To the reader: each result here is what a machine-learned model estimates the named functional would give, not a calculation or measurement. Some random noise has been added.

The ML-estimated DFT (r2SCAN) value of the interfacial segregation energy for As at a site normally held by Si located at the Si(111)/ZrCu5 boundary (remark: an idealized interface) is about -0.6 eV.
As for a tin–gallium defect pair (Sn_Ge–Ga_Ge) in α-germanium, the binding energy of the complex (positive means attraction) for neutral pair from neutral constituents with ML-estimated hybrid DFT (HSE06) comes out at 0.3 eV.
Next is substitutional N at the plane of contact between YPb2 and Si(111) (remark: an idealized interface), where ML-estimated DFT (r2SCAN) puts the segregation energy per dopant atom at -1.4 eV.
In the ML-estimated hybrid DFT (HSE06) description of an extra Hf atom on the monolayer next to substitutional As on the Se site in monolayer WSe2, the pair binding energy (neutral charge states, negative if unbound) is 0.8 eV.
